Estimated by a model fitted to DFT

baddeleyite (ZrO2), Be-for-Zr substitution neighboring a B-for-Zr substitution (BeZr–BZr)
functional: ML-HSE
binding energy for (B_Zr–Be_Zr)⁻¹ from B_Zr⁻¹ + Be_Zr⁰ (isolated defects minus complex): 1.12 eV

diamond (C), vanadium in an interstitial position neighboring a substitutional N impurity
functional: estimated HSE
binding energy for (N_C–vanadium_i)⁰ from N_C⁰ + vanadium_i⁰ (isolated defects minus complex): 3.8 eV

HfZrO4 (#7), Re-for-Hf substitution neighboring a C-for-O substitution (ReHf–CO), chemically ordered alloy
functional: estimated HSE
binding energy for (C_O–Re_Hf)⁻⁵ from C_O⁻² + Re_Hf⁻³ (isolated defects minus complex): -0.3 eV

hexagonal La2O3 (#164), Sr-for-La substitution neighboring an As-for-O substitution (SrLa–AsO)
functional: surrogate HSE
binding energy for neutral defects (isolated defects minus complex): 2.37 eV